| Compound | Space group | Method | Result |
|---|---|---|---|
| Rh-Bi compound Rh5Bi7 | #107 | ML-r²SCAN | ε2 at 0.5 eV excluding the intraband (Drude) term 76 |
| Au-Os-In compound Au5Os6In | #71 | ML-r²SCAN | min. plasma freq. 3.37 eV |
| Sr-Au-Sn compound Sr4Au5Sn3 | #8 | ML-r²SCAN | C13 38 GPa |
| CoBr2B2N2 | #12 | ML-r2SCAN+rVV10 | energy separation to the next conduction band of the same spin 0.46 eV |